Learned estimates of DFT results for known or invented materials (not first-principles results).

| compound | space group | functional | reflectivity for light of wavelength 450 nm [%] |
|---|---|---|---|
| V6GaFe2 | P-3m1 | ML-r²SCAN | 55.8 |
| VW4Nb3 | Immm | ML-r²SCAN | 54.5 |